Neural-network predictions for possibly hypothetical materials

Crystal & Space group & Method & Permittivity at 633 nm (ε2) \\
\hline
SiNiRhZn & No. 47 & ML-r2SCAN & 14.3 \\
magnesium bismuth silicide (MgBi3Si) & No. 9 & ML-r2SCAN & 21.5 \\
TaZn3Ga2Ni2Ge3 & No. 123 & ML-r2SCAN & 26.6 \\
Sc2ZnIn2Cu2Si & No. 150 & ML-r2SCAN & 22.7 \\
CaPd2Ge & Cmcm & ML-r2SCAN & 13.4 \\
Sr6PtAg2 & P21/c & ML-r2SCAN & 7.7 \\
Zn2Ga4Ge8Os3Au & No. 111 & ML-r2SCAN & 16.7 \\
Zr4RhPd & P4/mmm & ML-r2SCAN & 28.0 \\